monoclinic Cr1 S3 Sb1 in P2_1/m by ML-r²SCAN+rVV10 -> shear elastic modulus 23.0 GPa
Rb2Ca3Tl4ZnCd2Cl18 in Fm-3m by ML-r²SCAN+rVV10 -> shear elastic modulus 11.8 GPa